# Approximate values from a learned model for materials that may not exist

At the ML-r2SCAN+rVV10 level, Bi2InSe4 [R-3m] shows an elastic constant (C13) of 27 GPa. According to ML-DFT-r2SCAN, Zr3Sc6Ta3Ni4Ir2 [P-62m] has an elastic constant (C13) of 100 GPa.